Surrogate-model predictions (not first-principles results).

Formula & Space group & Case & Theory & Remark & Result \\
\hline
iron gallium telluride (FeGaTe2) & I-42d & antisite Ga on the Fe sublattice, growth conditions giving the lowest defect formation energy & ML-r2SCAN+rVV10 with HSE06 band edges & further charges may be stable & formation energy ΔEf with the Fermi level at the center of the bandgap 0.39 eV \\
amorphous Mg41Sb11S25Te23 & - & - & ML-r²SCAN & a learned potential made the glass & total dielectric constant (electronic + ionic) 15.7 \\
Sc-Pt-Ga compound Sc2PtGa3 & P3m1 & - & ML-r²SCAN & - & elastic shear modulus 61 GPa \\
La-Ni compound LaNi3 & Pnma & - & ML-r²SCAN & - & bulk elastic modulus 109 GPa \\
Tm4Ga3Co24Sn3P20 & P-6m2 & - & ML-r²SCAN & - & elastic shear modulus 103 GPa \\
PtS3O9 & Pnma & - & ML-HSE06 & - & predicted band-gap energy 3.52 eV \\
NiCo3As3S5 & R3 & - & ML-rev-vdW-DF2 & - & predicted band-gap energy 0.00 eV \\
C20H18MnCl6O10 & P-1 & - & ML-r2SCAN+rVV10 & - & electron effective mass m* 7.8 m_0 \\
yttrium bismuth bromide (YBi15Br48) & Cm & (010) surface & ML-r2SCAN+rVV10 & - & surface energy σ 0.23 J/m2 \\
La3HO3F2 & P3 & - & ML-r²SCAN & - & ε_inf 3.78 \\
barium magnesium arsenide (BaMg5As4) & P-3m1 & Cr replacing Mg & ML-r2SCAN with HSE06 band edges & further charges may be stable & trap level Et − Ev (-/0) 0.81 eV \\
In2P4Ir6Pt5 & Pmmn & - & ML-r2SCAN+rVV10 & - & predicted band-gap energy 0.00 eV \\
Na3NbN3ClO11 & Cmmm & - & ML-r2SCAN+rVV10 & - & predicted band-gap energy 3.25 eV \\
interface of In0.6875Al0.0625Ga0.25As with Al0.5625Ga0.4375As0.4375Sb0.5625 on a (001) MgS0.375Se0.625 substrate & - & - & ML-HSE06 + spin-orbit coupling & this method failed a lab check & valence band step from Al0.5625Ga0.4375As0.4375Sb0.5625 to In0.6875Al0.0625Ga0.25As -0.24 eV \\
Nb6C5 contact to InAlP2 (110) & - & - & ML-r²SCAN & - & interface energy 1.09 J/m2 \\
NbAu2 contact to c-BN (110) & - & - & ML-r2SCAN with HSE06 band edges & this method failed a lab check & Schottky barrier height for electrons 2.86 eV \\